These calculated values have been blurred a little, so none is exact

hafnon, HfSiO4, nearest-neighbour configuration of the V_O defect and the P_Si substitutional defect by approximate HSE06 => energy of the +3/+1 transition below the conduction band bottom 4.6 eV
bixbyite In2O3 (Ia-3), Mg on In's site by approximate HSE06 (remark: the host may rearrange around Mg_In(+1)) => energy of the +1/0 transition above the valence band top -0.17 eV
4H-SiC, Be on Si's site next to Cl on C's site by approximate HSE06 => charge-conserving binding energy for Be_Si(-2) + Cl_C(+1) → Be_Si–Cl_C(-1) 2.91 eV
beta-Ga2O3, Zr at a site normally held by Ga and S at a site normally held by O side by side by approximate HSE06 => binding energy evaluated at mid-gap -0.32 eV